Estimated by a model fitted to DFT

1. bixbyite Sc2O3, nearest-neighbor pair of a Mg_Sc substitution and Ga replacing a Sc atom: surrogate HSE06 binding energy (positive if they attract) (Ga_Sc(0) + Mg_Sc(+1) → Ga_Sc–Mg_Sc(+1)) 0.44 eV
2. α-quartz SiO2, complex of As replacing a Si atom and a C atom at an interstitial site: ML-estimated HSE06 binding energy (positive if they attract) (As_Si(+1) + C_i(+2) → As_Si–C_i(+3)) -2.06 eV
3. monoclinic HfO2 in P21/c, Li interstitial with the Be_Hf substitutional defect as its nearest neighbour: surrogate HSE06 binding energy for Be_Hf(0) + Li_i(+1) → Be_Hf–Li_i(+1) 1.31 eV
4. crystalline InGaZnO4, with Ga and Zn ordered in rows, Zr occupying one Ga site in the first coordination shell of Be substituting for Ga: ML-estimated HSE06 binding energy of the neutral pair 2.79 eV